- film of orthorhombic YGe(001) on cubic Mo3Si(100): ML-r2SCAN+rVV10 (remark: this method failed a lab check) interfacial work of separation 2.92 J/m2
- Fm-3m CsH(100) on Immm CsO(010): ML-r2SCAN+rVV10 (remark: this method failed a lab check) interfacial work of separation 0.32 J/m2